Machine-learning estimates, not calculations

When Pnma PdSi(011) on top of Fm3̄m Au(100) is calculated with ML-predicted r2SCAN+rVV10, the work of separation (WoS) is 2.47 J/m^2.